Estimates, from a fitted model

For each compound: ML-estimated bulk modulus B [GPa]; ML-estimated volume per atom [Å³ per atom]
Gd10SiIn8Pd5: 75 23.5
CaYbSi4N7 (P63mc): 182 11.20
Zr0.75Ce0.25O2: 160 12.06
Ta0.99In0.01Te4: 43.1 28.9
AgCdNi2F7 (Fd-3m): 85 12.77
In6HoCu7: 94 17.25
Al2BaGd2O7: 155 12.27
Cd5TlBr11: 19.7 30.1